Estimated by a model fitted to DFT

ML-estimated r2SCAN+rVV10 run on Pm(0001)/CuS(0001) stack finished: work of separation = 4.46 J/m²
ML-estimated r2SCAN+rVV10 run on LaGa2(10-11)/Mo2B(001) stack finished: work of separation = 3 J/m²
ML-estimated r2SCAN+rVV10 run on Co2MnSi(110)/Ta4AlC3(0001) stack finished: work of separation = 4.64 J/m²
ML-estimated r2SCAN+rVV10 run on HoS(100)/YZn(110) stack finished: work of separation = 1.43 J/m²
ML-estimated r2SCAN+rVV10 run on Zr2Si(101)/Pd2Si(10-10) stack finished: work of separation = 3.76 J/m²
ML-estimated r2SCAN+rVV10 run on YSi(111)/Pd7Se2(001) stack finished: work of separation = 2.93 J/m²
ML-estimated r2SCAN+rVV10 run on AlSb(110)/Mg2Ge(110) stack finished: work of separation = 1.57 J/m²
ML-estimated r2SCAN+rVV10 run on MnO(100)/LiAlSi(110) stack finished: work of separation = 1.05 J/m²
ML-estimated r2SCAN+rVV10 run on Zn2SnO4(001) [spinel (100)]/AgInS2(101) stack finished: work of separation = 1.08 J/m²
ML-estimated r2SCAN+rVV10 run on ScGe(111)/Pt3Ge(112) stack finished: work of separation = 3.21 J/m²
ML-estimated r2SCAN+rVV10 run on Fm-3m La(111) on P63mc BeO(11-20) (remark: this method failed a lab check: work of separation) finished: work of separation = 0.99 J/m²
ML-estimated r2SCAN+rVV10 run on RbLaO2(0001)/ErAuSn(110) stack finished: work of separation = 0.42 J/m²
ML-estimated r2SCAN+rVV10 run on Zr2Ni(101)/ZrGe2(021) stack finished: work of separation = 3.38 J/m²
ML-estimated r2SCAN+rVV10 run on Ta(110) in contact with TiSi2(001) (C49 structure) (remark: this method has passed no lab check, and failed one on pairs that react) finished: work of separation = 4.55 J/m²
ML-estimated r2SCAN+rVV10 run on Rh(100)/LaRhO3(110) stack (remark: this method failed a lab check: work of separation) finished: work of separation = 2.4 J/m²
ML-estimated r2SCAN+rVV10 run on Im-3m Fe(110) on P63/mmc Cr2AlC(0001) finished: work of separation = 5.8 J/m²